Throughout this document, values are a machine-learned model's estimates of what the named functional would produce, not calculations or measurements. Some random noise has been added.

The surrogate HSE06 data give the neutral binding energy (referenced to the two isolated neutral defects, positive if pairing is favoured) for the first-neighbour pair formed by an extra S atom on the monolayer and an extra C atom on the monolayer in monolayer WS2 as 1.7 eV.
The relaxed interfacial work of separation obtained with surrogate r2SCAN for Cu(111) on MoB2(10-14) (rhombohedral MoB2 structure) with 2.9 Cr atoms per square nanometre between them (remark: not checked against measurements) is about 2.64 J/m2.
Surrogate r2SCAN interfacial dopant segregation energy for amorphous Sc0.9Hf0.1O1.55 on Si(001) with the Mg-on-Si substitution at the interface (remark: an idealized interface; a learned potential made the glass): -1.9 eV.
With the surrogate HSE06 functional, the pair binding strength (energy by which the neutral pair lies below its separate neutral constituents) for the nearest-neighbour pair of Be occupying one W site and an extra vanadium atom between lattice sites in bulk 2H-WSe2 works out to 5.2 eV.
As for substitutional Be on the Si site at the buried interface of ZrIr3-covered Si(111) (remark: an idealized interface), the bulk-to-interface transfer energy (dopant energy at the best interface site minus that in the semiconductor) with surrogate r2SCAN comes out at -1.2 eV.
We consider interstitial Mn at the V2H/Si(001) interface (remark: an idealized interface), for which the surrogate r2SCAN segregation energy (dopant energy at the best interface site minus that inside the semiconductor) is -3.3 eV.
Property: neutral-pair binding energy (positive when the pair is more stable than its separate neutral parts); system: the 1NN complex of the Si_Ga substitutional defect with substitutional P on the N site in GaN (P63mc); surrogate HSE06 value: 0.8 eV.
The surrogate r2SCAN prediction for the segregation energy per dopant atom of an extra Zr atom between lattice sites at the interface of Zr6FeAl2 on Si(001) (remark: an idealized interface) is about -2.25 eV.
The value we adopt for the surrogate r2SCAN segregation energy per dopant atom of the Sn_Si substitutional defect at the boundary between Si(001) and a film of Cu2As (relaxed from COD 1527863) (remark: an idealized interface) is -0.4 eV.
For a system consisting of the Te_Si substitutional defect at the plane of contact between HfRu and Si(001) (remark: an idealized interface), the surrogate r2SCAN minimum segregation energy (interface minus semiconductor interior, at the most favourable site) is about -1.8 eV.
